| Crystal | Space group | Functional | Mean electron mass [electron masses] |
|---|---|---|---|
| ZrC2O6 | Fdd2, orthorhombic | ML-r²SCAN+rVV10 | 2.1 |